# Surrogate-model predictions for real and hypothetical materials (not calculations)

* triclinic Ca1 Mg3 O4 (No. 1): ML-r2SCAN average LO phonon energy 75.4 meV